None of the values below was calculated or measured; each is a machine-learned estimate of what the named method would yield. Some random noise has been added.

With the ML-predicted r2SCAN functional, the segregation energy for Te at a site normally held by Si located at the Si(001)/Ni3Ge boundary (remark: an idealized interface) works out to -1.68 eV.
The ML-predicted HSE06 value of the binding energy (neutral pair relative to its separate neutral parts, positive if bound) for a pair of adjacent defects in cuprite Cu2O comprising Mn substituting for Cu and a single C atom replacing O is 2.55 eV.
Method: ML-predicted r2SCAN; property: relaxed work of separation (impurity left on the energetically preferred surface); structure: the Na(110)/TaN(001) (rock salt structure) junction incorporating 1.0e15 O atoms per square centimetre (remark: not checked against measurements); value: 2.7 J/m2.
The predicted pairing energy (isolated neutral defects minus neutral pair, positive if bound) for the Bi-on-Ge substitution and Ni at a site normally held by Ge side by side in SiGe, ordered as zinc blende (the real alloy is random), using ML-predicted HSE06, is 1.6 eV.
Estimated trap binding energy (last interstitial only, all species neutral, positive if trapped) for N at an interstitial site bound to the As4V complex in Ge (ML-predicted HSE06): 0.45 eV.
This section concerns NbS on Si(001) with a single Zn interstitial at the interface (remark: an idealized interface), whose energy of segregation (dopant at the optimal interface site minus dopant in the semiconductor) in ML-predicted r2SCAN is about -2.1 eV.
